Estimates, from a fitted model

# ML-estimated band gap E_g [eV]; ML-estimated highest zone-centre phonon frequency [meV]; ML-estimated volume per atom [Å³]; ML-estimated thermal conductivity [W/(m K)]
Rb4Cl2O9 is 6.9 120 18.2 0.9
Li3AlSb2 is 1.3 45 22 4.6
Te3Se0.8S0.2O8 is 3.5 110 14.7 1.2
Ba2ScGaSe5 (Cmc21, No. 36) is 2.0 39 28 0.8
Sr1.83Ca0.17NiWO6 is 3.2 110 12.2 2.8
Gd1.98Lu0.02CuO4 is 1.4 69 12.8 9
SrSCl4 is 3.6 53 27 1.0
Rb2As2PdSe6 is 1.4 37 29 0.9
SrAs2O6 is 5.1 93 12.4 7.3
Cu5In5S12 is 1.4 43 21 3.7
Na2SeI6 is 1.5 25 38 0.51
SbBrCl8O is 2.4 99 29 0.8
Sr0.1Pb0.9Se is 0.43 8.5 29 1.0
Rb0.85Cs0.15Be2B3O7 (Pmn21, No. 31) is 7.2 190 11.6 3.3
arsenic pentaselenide is 1.8 37 27 1.3
Ca0.6Mg0.4SnN2 is 2.3 78 12.4 7.5
BiOBr0.4I0.6 is 1.8 58 23 0.9
TiInSe2 is 0.48 34 23 1.0
K2Na2S4O is 2.4 86 24 1.0
ZnGeAs1.7Sn0.3 is 0.9 35 23 3.1
Tl0.97In0.03CuHSO5 is 2.8 290 12.8 1.6
AgFeSnO4 is 2.1 87 12.4 3.7
La9Ni7O27 (R-3c, No. 167) is 0.65 83 11.6 3.6
MgNbNO2 is 2.7 98 10.9 4.5
Zn0.7Cd0.3As2 is 1.1 34 24 2.1
Y2Be2Si0.99Ge0.01O7 is 7.0 130 10.6 5.4
Mg4Sb2O9 is 4.5 93 10.8 7.8
MnSiMoC3 is 0.79 100 10.5 14
Cs2Dy2O10Ti3 is 3.4 100 14.3 1.3
NaYSiSe4 is 2.7 53 26 1.2
Na6CrF12 is 3.8 76 13.0 2.0
LiAu0.4Al0.6I4 (P21/c, No. 14) is 2.2 49 37 0.59